These calculated values have been blurred a little, so none is exact

formula & case & method & remark & transition level for +7/+5 relative to the VBM [eV] \\
\hline
monoclinic HfO2 & one C atom in place of a host O atom paired with F occupying one O site at nearest-neighbour distance & approximate HSE06 & C_O–F_O(+7) has rearranged away from the named sites; C_O–F_O(+7) may not be converged; C_O–F_O(+5) may not be converged & 1.65 \\